| Compound | Space group | Theory | Remark | Result |
|---|---|---|---|---|
| ordered Ti0.9375Hf0.0625O2 | P-4m2 | ML-r²SCAN+U | - | elastic stiffness constant C33 299 GPa |
| Ta-terminated tungsten carbide-structured TaN(10−11)–Rh(111) interface | - | ML-r²SCAN+rVV10 | this method failed a lab check | equilibrium wetting angle θeq 15 ° |